Estimates, from a fitted model

Columns: ML-estimated thermal conductivity [W/m·K]; ML-estimated shear modulus [GPa]; ML-estimated melting point [kelvins]
Cs₉In₅SnS₁₄ = 0.69 8.6 1101
BaCr2Se4 = 1.47 26.2 1486
Zn0.75Be0.25S = 7.0 38.9 1749
P-42₁m EuSe₃ = 1.57 21.9 1146
Co₀.₀₆Ge₀.₉₄Te = 1.52 21.0 820
Ga₀.₀₇₇₈Fe₁.₈₆₇₂P₀.₀₃₂₉O₃ = 7.9 71 1687
CaMo₀.₀₅S₀.₉₅O₄ = 4.91 28.5 1344
Zr₀.₅₉Ti₀.₄₁CoSb = 12.0 79 1781
BaIn₂GeSe₆ = 0.54 16.6 1162
Nd2Si2S7 = 1.00 24.2 1387
Mg₇Se₅Cd₂S₄ = 3.58 17.4 1576
cubic GdSbNi = 2.63 52 1697
CoCl (cobalt monochloride) = 3.85 14.3 866
Rb₃VSe₄ = 0.73 6.6 992
Fd-3m GeCrCuS4 = 1.32 38.5 1201
Pmmn V₂Se₅ = 1.94 17.5 1026
Zn₂AlNO₂ = 9.0 66 1935
CaTb2Te4 = 1.24 20.0 1670
N₆Ga₂PtCl₈ = 1.60 5.3 354
Zn₅Br₂O₄ = 3.92 24.6 1369
BaMg₂As₂ = 4.95 35.9 1770
LaCuSeCl₂ = 0.77 21.5 1070
Ga₁.₆₄Fe₀.₃₆O₃ = 7.7 78 1752
Sr₀.₀₄Pb₀.₉₆F₂ = 1.08 23.0 1068